All values below are estimates from a machine-learned model of what the named method would give, not calculations or measurements. Some random noise has been added.

ML-predicted r2SCAN puts the film-substrate work of separation (including relaxation, with the impurity remaining on the surface where it is more stable) for a layer of Mo(110) on a substrate of Ti-ended TiB2(0001) (aluminium diboride structure) with 1.3e15 atoms/cm² of H sandwiched between them (remark: not checked against measurements) at about 3.45 J/m².
With the ML-predicted HSE06 functional, the pair dissociation energy (energy needed to split the neutral pair into isolated neutral defects) for one C atom in an interstitial position immediately neighbouring a substitutional Co atom in Si (Fd-3m) works out to about 2.1 eV.
Within ML-predicted r2SCAN+rVV10, the interfacial work of separation (both surfaces relaxed, impurity retained by the one that binds it more strongly) for the Mo(110)/V-ended cubic perovskite-type SrVO3(001) boundary decorated with B at 3/4 monolayer coverage (remark: this method has passed no lab check, and failed one on pairs that react) comes to 2.0 J/m2.
The ML-predicted HSE06 functional places the interstitial binding energy (relative to the existing neutral cluster and a distant neutral interstitial, positive if bound) for one Ti atom in an interstitial position bound to the vacancy-centred As2V cluster in Ge (Fd-3m) at 3.02 eV.
With ML-predicted r2SCAN, the bulk-to-interface segregation energy for one In atom in place of a host Si atom at the interface of BaGe (relaxed from COD 2311050) on Si(111) (remark: an idealized interface) is -1.4 eV.
The entry for Ga on a host lattice site at the plane of contact between Sr (fcc) and Si(001) (remark: an idealized interface) records the ML-predicted r2SCAN dopant segregation energy (positive if the dopant prefers the semiconductor interior to every interface site) as -1.5 eV.
For wurtzite BeO with Mg at a site normally held by Be sitting right next to Y occupying one Be site, we find the ML-predicted HSE06 neutral-state binding energy to be about 0.8 eV.
Going by ML-predicted HSE06, the pairwise binding energy for the S_As substitutional defect and one Te atom in place of a host As atom in adjacent positions in the zinc-blende AlAs lattice (remark: all defects neutral) should be 0.3 eV.
For a pair of adjacent defects in silicon comprising N on a host lattice site and the Co-on-Si substitution, we find the ML-predicted HSE06 neutral-pair binding energy (positive when the pair is more stable than its separate neutral parts) to be 2.09 eV.
The ML-predicted r2SCAN value of the bulk-to-interface segregation energy for In on the Si sublattice at the interface that Si(110) forms with CuTe (remark: an idealized interface) is about -2.0 eV.
The ML-predicted r2SCAN data give the minimum segregation energy (interface minus semiconductor interior, at the most favourable site) for interstitial Sc at the V3Pd/Si(110) interface (remark: an idealized interface) as -2.1 eV.
The entry for Pd(111)/baddeleyite-type ZrO2(111) with B at 5.1 atoms per nm² between film and substrate (remark: not checked against measurements) records the ML-predicted r2SCAN relaxed work of adhesion as about 1.2 J/m².
With exchange and correlation described by ML-predicted HSE06, the binding energy (separated minus paired, all defects neutral) for a single S atom replacing As directly beside an extra Hf atom between lattice sites in AlAs is 0.2 eV.
For the relaxed interfacial work of separation for NiAl(110) on HfN(001) (rock salt structure) with a sheet density of 8.7e14 Cl atoms per cm² trapped beneath the film (remark: not checked against measurements), the ML-predicted r2SCAN value is 0.1 J/m².
